* ScRbSeO (R3m): ML-r2SCAN+rVV10 valence-band hole effective mass 0.79 m_0